# Neural-network predictions for possibly hypothetical materials (not calculations)

With ML-r2SCAN meta-GGA, we obtain for Ag4AlZr4 (space group I4/mmm, tetragonal) an elastic tensor component C12 of 63 GPa.
Calculations on CuPd2Y2 (space group Immm, orthorhombic) with ML-r2SCAN meta-GGA yield an elastic tensor component C12 of 94 GPa.
With ML-r²SCAN+rVV10, we obtain for Cr2La4Pt2S3Te (space group C2/m, monoclinic) an elastic tensor component C12 of 54 GPa.
With ML-r²SCAN+rVV10, we obtain for BLiO2 (space group C2/c, monoclinic) an elastic tensor component C12 of 51 GPa.
With ML-r2SCAN meta-GGA, we obtain for B3BeH12Li (space group P21/c, monoclinic) an elastic tensor component C12 of 6 GPa.
Calculations on Mn5Si3 (space group Cmmm, orthorhombic) with ML-r2SCAN meta-GGA yield an elastic tensor component C12 of 82 GPa.
With ML-r2SCAN meta-GGA, we obtain for Ge2Li2Sr (space group I4/mmm, tetragonal) an elastic tensor component C12 of 18 GPa.
Calculations on AlInSi2Te2Se2 (space group P-1) with ML-r2SCAN meta-GGA yield an elastic tensor component C12 of 13 GPa.
Calculations on Al2Pd6Pt2Sr (space group P42/n, tetragonal) with ML-r2SCAN meta-GGA yield an elastic tensor component C12 of 113 GPa.
With ML-r2SCAN meta-GGA, we obtain for Au2Cu6Na2Sr8Zn3 (space group P63/mmc, hexagonal) an elastic tensor component C12 of 25 GPa.
With ML-r²SCAN+rVV10, we obtain for CuMn5Se8 (space group F-43m) an elastic tensor component C12 of 66 GPa.
With ML-r2SCAN meta-GGA, we obtain for Cu7Ag (space group Fm-3m) an elastic tensor component C12 of 136 GPa.
Calculations on C10H5FO3 (space group P-1, triclinic) with ML-r²SCAN+rVV10 yield an elastic tensor component C12 of 10 GPa.
With ML-r2SCAN meta-GGA, we obtain for LaNiCu (space group P-62m) an elastic tensor component C12 of 65 GPa.
Calculations on Sr9As3N2 (space group P-3m1) with ML-r²SCAN+rVV10 yield an elastic tensor component C12 of 23 GPa.
Calculations on Au9Fe4MnPd6 (space group Cm, monoclinic) with ML-r2SCAN meta-GGA yield an elastic tensor component C12 of 142 GPa.
Calculations on YCo2Cu2 (space group I4/mmm) with ML-r2SCAN meta-GGA yield an elastic tensor component C12 of 92 GPa.
Calculations on TaTi4 (space group I4/mmm, tetragonal) with ML-r2SCAN meta-GGA yield an elastic tensor component C12 of 78 GPa.
Calculations on C7NiY3 (space group Cmcm, orthorhombic) with ML-r2SCAN meta-GGA yield an elastic tensor component C12 of 89 GPa.
Calculations on NiRh2Si2 (space group C2/m, monoclinic) with ML-r2SCAN meta-GGA yield an elastic tensor component C12 of 178 GPa.
Calculations on Sn3SrY2Te6 (space group C2/m) with ML-r²SCAN+rVV10 yield an elastic tensor component C12 of 20 GPa.
With ML-r2SCAN meta-GGA, we obtain for Ba4In5MgPd2Pt2 (space group Ima2, orthorhombic) an elastic tensor component C12 of 34 GPa.
With ML-r2SCAN meta-GGA, we obtain for MgNb7Rh8Sn8 (space group F-43m, cubic) an elastic tensor component C12 of 120 GPa.
Calculations on Ag3NbZn4 (space group P4/mmm, tetragonal) with ML-r2SCAN meta-GGA yield an elastic tensor component C12 of 69 GPa.
With ML-r2SCAN meta-GGA, we obtain for Si5Sr3 (space group Cmcm, orthorhombic) an elastic tensor component C12 of 26 GPa.
Calculations on MoPd9Re3Rh3Zr8 (space group R-3m, rhombohedral) with ML-r2SCAN meta-GGA yield an elastic tensor component C12 of 150 GPa.
Calculations on Fe2As5O15 (space group Pc) with ML-r²SCAN+U yield an elastic tensor component C12 of 45 GPa.
With ML-r2SCAN meta-GGA, we obtain for LaAgGaN (space group P4/nmm) an elastic tensor component C12 of 67 GPa.
With ML-r²SCAN+rVV10, we obtain for Sr5Au2La5 (space group C2/m) an elastic tensor component C12 of 16 GPa.
Calculations on FeMnGaPt (space group Pmmm) with ML-r2SCAN meta-GGA yield an elastic tensor component C12 of 135 GPa.
Calculations on F3Pd (space group R-3, rhombohedral) with ML-r2SCAN meta-GGA yield an elastic tensor component C12 of 13 GPa.
With ML-r2SCAN meta-GGA, we obtain for Ca2Mg3Zn8Cd9 (space group Imm2) an elastic tensor component C12 of 38 GPa.